Calculated results with some random noise added

| compound | symmetry | system | method | remark | result |
|---|---|---|---|---|---|
| Hf0.5Zr0.5O2 in hafnia's polar orthorhombic form, with Hf and Zr in alternate (001) planes | - | first-neighbour pair formed by the F-on-O substitution and the Al-on-Zr substitution | approximate HSE06 | - | binding energy (positive if they attract) (between neutral defects) 4.98 eV |
| hafnon, HfSiO4 | - | V_O defect as a nearest neighbour of one F atom in place of a host O atom | approximate HSE06 | the host may rearrange around F_O(-1) | reaction energy gain for F_O(-1) + v_O(0) → F_O–v_O(-1) -0.01 eV |
| wurtzite GaN | - | Ca on Ga's site next to Si on Ga's site | approximate HSE06 | - | binding energy (positive if they attract) (Fermi level at mid-gap) 1.01 eV |
| beta-Ga2O3 | C2/m | Zn_Ga-Zn_Ga pair | approximate HSE06 | - | binding energy for Zn_Ga(0) + Zn_Ga(0) → Zn_Ga–Zn_Ga(0) 0.63 eV |
| wurtzite AlN | P63mc | silicon on the aluminum site paired with titanium replacing an aluminum atom | approximate HSE06 | - | complex binding energy for total charge 0 0.62 eV |
| cubic Sc2O3 | Ia-3 | F_O substitutional defect and the O vacancy side by side | approximate HSE06 | - | binding energy (positive if they attract) (F_O(-1) + v_O(-1) + e⁻ → F_O–v_O(-3)) -0.01 eV |
| rhombohedral LaAlO3 | R-3c | N_O-Si_Al pair | approximate HSE06 | N_O–Si_Al(+5) may not be converged | binding energy (Fermi level at the valence band's top) -0.09 eV |
| sinoite (Si2N2O) | - | O atom occupying a N site paired with a missing Si atom | approximate HSE06 | O_N–v_Si can rearrange into a lower defect; v_Si can rearrange into a lower defect | complex binding energy for total charge 0 3.28 eV |
| alpha-quartz SiO2 | P3221 | one Na atom in an interstitial position directly beside the N-on-O substitution | approximate HSE06 | - | binding energy when E_F lies at the valence band's top -1.08 eV |
| antiferrodistortive SrTiO3 | - | vacant Ti site next to a H interstitial | approximate HSE06 | sensitive to the host's soft mode; the perfect host can distort, which the reference lacks; the host may rearrange around v_Ti–H_i(+1); the host may rearrange around v_Ti(0); v_Ti can rearrange into a lower defect | complex binding energy with E_F at the host's own trapped hole's level 1.21 eV |
| InGaZnO4 | P2/m | Zn_Ga substitutional defect and the Zn_Ga substitutional defect side by side, an ordered alloy | approximate HSE06 | - | binding energy (positive if they attract) (Zn_Ga(0) + Zn_Ga(+1) → Zn_Ga–Zn_Ga(+1)) 0.37 eV |
| diamond (C) | - | substitutional O on the C site and the Sn_C substitutional defect side by side | approximate HSE06 | - | binding energy (positive if they attract) (between neutral defects) 2.91 eV |
| zinc-blende CdTe | F-43m | indium replacing a cadmium atom next to indium replacing a cadmium atom | approximate HSE06 | - | binding energy (positive if they attract) (In_Cd(+1) + In_Cd(+1) + 2 e⁻ → In_Cd–In_Cd(0)) -0.09 eV |
| bixbyite In2O3 | - | 1NN complex of a single Ti atom replacing In with a vacancy left by a missing In atom | approximate HSE06 | the host may rearrange around Ti_In–v_In(+2); v_In(+2) can rearrange into a lower defect; the host may rearrange around v_In(+2) | binding energy (Fermi level at the host's own trapped hole's level) -0.12 eV |
| 4H-SiC | - | 1NN complex of one N atom in place of a host C atom with F substituting for C | approximate HSE06 | - | pair binding energy (F_C(-1) + N_C(+1) → F_C–N_C(0)) 1.46 eV |
| α-Al2O3 | - | single Zn atom replacing Al in the first coordination shell of Ti at a site normally held by Al | approximate HSE06 | - | binding energy for all-neutral constituents 3.78 eV |
| anatase TiO2 | - | nearest-neighbor pair of an Y_Ti substitution and Mg at a Ti site | approximate HSE06 | the host may rearrange around Mg_Ti–Y_Ti(0) | binding energy (positive if they attract) (between neutral defects) 1.24 eV |
| germanium | - | In occupying one Ge site next to a single As atom replacing Ge | approximate HSE06 | - | binding energy (positive if they attract) (As_Ge(+1) + In_Ge(-1) → As_Ge–In_Ge(0)) 1.4 eV |
| HfO2 | Pca21 | nearest-neighbour configuration of the N-on-O substitution and Sr occupying one Hf site | approximate HSE06 | the host may rearrange around N_O–Sr_Hf(+5); N_O–Sr_Hf(+5) may not be converged; the host may rearrange around N_O(+5); N_O(+5) may not be converged | defect-pair binding energy for N_O(+5) + Sr_Hf(0) → N_O–Sr_Hf(+5) 1.85 eV |
| h-BN | P63/mmc | 1NN complex of the C_B substitutional defect with Mg substituting for B | approximate HSE06 | - | energy lowering upon pairing, C_B(+1) + Mg_B(-1) → C_B–Mg_B(0) 2.11 eV |
| silicon | - | Te on Si's site next to interstitial C | approximate HSE06 | - | Fermi-level-dependent binding energy at the valence band's top 0.43 eV |
| zinc-blende ZnTe | - | complex of substitutional Al on the Zn site and an empty Te lattice site at nearest-neighbour separation | approximate HSE06 | the host may rearrange around Al_Zn–v_Te(-1); Al_Zn–v_Te can rearrange into a lower defect; v_Te can rearrange into a lower defect | energy released by the reaction Al_Zn(+1) + v_Te(0) + 2 e⁻ → Al_Zn–v_Te(-1) 2.44 eV |
| zircon (ZrSiO4) | - | F_O-La_Zr complex | approximate HSE06 | - | binding energy (attraction positive) for F_O(+1) + La_Zr(0) → F_O–La_Zr(+1) 0.11 eV |
| rutile GeO2 | - | complex of Al replacing a Ge atom and Al at a Ge site | approximate HSE06 | - | fixed-charge binding energy for Al_Ge(0) + Al_Ge(0) → Al_Ge–Al_Ge(0) 0.02 eV |
| zinc-blende GaP | F-43m | Zn_Ga-V_Ga pair | approximate HSE06 | Zn_Ga–v_Ga(0) can rearrange into a lower defect; the host may rearrange around Zn_Ga–v_Ga(0); Zn_Ga–v_Ga can rearrange into a lower defect; v_Ga can rearrange into a lower defect | defect-pair binding energy for Zn_Ga(-1) + v_Ga(0) + h⁺ → Zn_Ga–v_Ga(0) 0.74 eV |
| hexagonal La2O3 | P-3m1 | Al_La-Zr_La complex | approximate HSE06 | a level of Zr_La(0) may be missing | binding energy (positive if they attract) (between neutral defects) 0.4 eV |
| SiGe, ordered as zinc blende (the real alloy is random) | - | nearest-neighbour pair of Ga on the Si sublattice and Sb at a site normally held by Si | approximate HSE06 | - | binding energy for Ga_Si(-1) + Sb_Si(+1) → Ga_Si–Sb_Si(0) 0.19 eV |
| m-ZrO2 | - | complex of Mg at a Zr site and a H_i interstitial | approximate HSE06 | - | complex binding energy with E_F at the conduction band's bottom -0.49 eV |
| wurtzite ZnO | - | interstitial Zn in the first coordination shell of Mg on the Zn sublattice | approximate HSE06 | Mg_Zn–Zn_i(+2) has rearranged away from the named sites | binding energy for all-neutral constituents 0.37 eV |
| zinc-blende InP | - | complex of P in place of one In atom and Zn in place of one In atom | approximate HSE06 | - | neutral binding energy 1.71 eV |
| MgO | Fm-3m | substitutional B on the Mg sublattice paired with Ga on the Mg site | approximate HSE06 | - | reaction energy gain for B_Mg(+1) + Ga_Mg(-1) → B_Mg–Ga_Mg(0) 1.2 eV |